ScAl3(111)/Li3P(0001) / ML-r2SCAN+rVV10 (remark: this method failed a lab check) / interfacial work of separation: 0.76 J m⁻²